Machine-learning estimates, not calculations

{"formula": "CsCl-type PrCd(100) on an orthorhombic hafnium monosilicide (110) substrate", "xc": "estimated r2SCAN+rVV10", "work per unit area to separate the interface into two free surfaces [J/m2]": 2.5}
{"formula": "orthorhombic hafnium monosilicide (210) on an orthorhombic potassium trisulfide (010) substrate", "xc": "estimated r2SCAN+rVV10", "remark": "this method failed a lab check: work of separation", "work per unit area to separate the interface into two free surfaces [J/m2]": 1.9}
{"formula": "tetragonal tantalum arsenide (001) on an orthorhombic ScAlN2(110) [wurtzite (10-10)] substrate", "xc": "estimated r2SCAN+rVV10", "remark": "this method failed a lab check: work of separation", "work per unit area to separate the interface into two free surfaces [J/m2]": 2.9}
{"formula": "P63mc CdBr2(0001) on Fm-3m Rb2PbCl6(111)", "xc": "estimated r2SCAN+rVV10", "work per unit area to separate the interface into two free surfaces [J/m2]": 0.2}
{"formula": "cubic FeNi3(100) on a tetragonal CuAu(001) substrate", "xc": "estimated r2SCAN+rVV10", "work per unit area to separate the interface into two free surfaces [J/m2]": 4}
{"formula": "cubic calcium(110) on a trigonal CaCd2Sb2(0001) substrate", "xc": "estimated r2SCAN+rVV10", "remark": "this method failed a lab check: work of separation", "work per unit area to separate the interface into two free surfaces [J/m2]": 1.7}
{"formula": "I4/mmm In(001) on I4122 CdAs2(110)", "xc": "estimated r2SCAN+rVV10", "remark": "this method failed a lab check: work of separation", "work per unit area to separate the interface into two free surfaces [J/m2]": 0.9}
{"formula": "cubic iridium(110) on an orthorhombic platinum digermanide (010) substrate", "xc": "estimated r2SCAN+rVV10", "work per unit area to separate the interface into two free surfaces [J/m2]": 3.6}
{"formula": "trigonal zirconium ditelluride (0001) on a hexagonal molybdenum ditelluride (0001) substrate", "xc": "estimated r2SCAN+rVV10", "remark": "this method failed a lab check: work of separation", "work per unit area to separate the interface into two free surfaces [J/m2]": 0.3}
{"formula": "Fm-3m HfO2(111) on Cmce LaOS(110)", "xc": "estimated r2SCAN+rVV10", "work per unit area to separate the interface into two free surfaces [J/m2]": 0.8}
{"formula": "hexagonal BaAg5(10-10) on a tetragonal dititanium nitride (110) substrate", "xc": "estimated r2SCAN+rVV10", "work per unit area to separate the interface into two free surfaces [J/m2]": 2.7}
{"formula": "body-centered tetragonal indium(001) on a tetragonal hafnium dihydride (112) substrate", "xc": "estimated r2SCAN+rVV10", "work per unit area to separate the interface into two free surfaces [J/m2]": 1.7}
{"formula": "hexagonal hafnium diboride (10-11) on a cubic hafnium oxide (110) substrate", "xc": "estimated r2SCAN+rVV10", "remark": "this method failed a lab check: work of separation", "work per unit area to separate the interface into two free surfaces [J/m2]": 2}
{"formula": "hexagonal SrAg5(10-10) on a hexagonal hafnium(0001) substrate", "xc": "estimated r2SCAN+rVV10", "work per unit area to separate the interface into two free surfaces [J/m2]": 2.6}
{"formula": "orthorhombic Ir2Si(100) on an orthorhombic Ru2Si(001) substrate", "xc": "estimated r2SCAN+rVV10", "work per unit area to separate the interface into two free surfaces [J/m2]": 4.5}
{"formula": "Pm-3m SrTiO3(110) on Pbca PdSe2(001)", "xc": "estimated r2SCAN+rVV10", "work per unit area to separate the interface into two free surfaces [J/m2]": 0.5}
{"formula": "P6/mmm LaGa2(10-12) on Fm-3m LaP(100)", "xc": "estimated r2SCAN+rVV10", "remark": "this method failed a lab check: work of separation", "work per unit area to separate the interface into two free surfaces [J/m2]": 1.4}
{"formula": "Pm-3m ScPt(110) on P21/c SrNb2O6(010)", "xc": "estimated r2SCAN+rVV10", "remark": "this method failed a lab check: work of separation", "work per unit area to separate the interface into two free surfaces [J/m2]": 1.5}
{"formula": "rutile ruthenium dioxide (110) on a cubic LuMg(110) substrate", "xc": "estimated r2SCAN+rVV10", "work per unit area to separate the interface into two free surfaces [J/m2]": 5.4}
{"formula": "rhombohedral B13C2(01-12) on a CaCu5-type YCo5(10-10) substrate", "xc": "estimated r2SCAN+rVV10", "work per unit area to separate the interface into two free surfaces [J/m2]": 4.9}
{"formula": "β-K2SO4(100) on a palmierite-type Ba3P2O8(0001) substrate", "xc": "estimated r2SCAN+rVV10", "work per unit area to separate the interface into two free surfaces [J/m2]": 0.7}
{"formula": "hcp thallium(10-11) on an orthorhombic platinum monogermanide (001) substrate", "xc": "estimated r2SCAN+rVV10", "work per unit area to separate the interface into two free surfaces [J/m2]": 1.4}
{"formula": "P42/mnm RuO2(100) on Pmmn TaNi3(010)", "xc": "estimated r2SCAN+rVV10", "work per unit area to separate the interface into two free surfaces [J/m2]": 4.1}
{"formula": "tetragonal Ta5Ge3(110) on a tetragonal HfSiS(001) substrate", "xc": "estimated r2SCAN+rVV10", "work per unit area to separate the interface into two free surfaces [J/m2]": 2}
{"formula": "P4/mmm Ba2Nb5O9(001) on Fm-3m BaO(100)", "xc": "estimated r2SCAN+rVV10", "remark": "this method failed a lab check: work of separation", "work per unit area to separate the interface into two free surfaces [J/m2]": 1.6}
{"formula": "orthorhombic scandium monogermanide (111) on a trigonal silicon ditelluride (0001) substrate", "xc": "estimated r2SCAN+rVV10", "work per unit area to separate the interface into two free surfaces [J/m2]": 1.1}
{"formula": "P63/mmc V2GaC(0001) on Im-3m Li(110)", "xc": "estimated r2SCAN+rVV10", "work per unit area to separate the interface into two free surfaces [J/m2]": 2.2}
{"formula": "orthorhombic scandium(III) selenide (001) on a tetragonal AlGaAs2(100) [zincblende (110)] substrate", "xc": "estimated r2SCAN+rVV10", "work per unit area to separate the interface into two free surfaces [J/m2]": 1.2}
{"formula": "cubic indium phosphide (110) on a monoclinic xenon tetrafluoride (10-2) substrate", "xc": "estimated r2SCAN+rVV10", "work per unit area to separate the interface into two free surfaces [J/m2]": 2.1}
{"formula": "P4/mmm TiAl(110) on Pm-3m SrTiO3(100)", "xc": "estimated r2SCAN+rVV10", "remark": "this method failed a lab check: work of separation", "work per unit area to separate the interface into two free surfaces [J/m2]": 2.4}
{"formula": "cubic SrPd2(110) on an orthorhombic calcium orthostannate (101) substrate", "xc": "estimated r2SCAN+rVV10", "remark": "this method failed a lab check: work of separation", "work per unit area to separate the interface into two free surfaces [J/m2]": 1.5}
{"formula": "cubic HfRu(110) on a tetragonal dihafnium silicide (211) substrate", "xc": "estimated r2SCAN+rVV10", "work per unit area to separate the interface into two free surfaces [J/m2]": 4.1}